- KCl(001) (rock salt structure) covered by Al3Sc(111): ML-r2SCAN+rVV10 (remark: this method failed a lab check) ideal work of separation (W_sep) 0.31 J/m²
- AgZn2MnS4 (104) surface (I-42m): ML-r2SCAN vacuum work function 5.88 eV
- Ca3Mg3In2Se6 (P63/m): ML-r2SCAN modulus of rigidity 19.9 GPa
- 1L-PbI2/Ag(100): ML-r2SCAN+rVV10 with HSE06 band edges (remark: this method failed a lab check) n-type barrier height -0.25 eV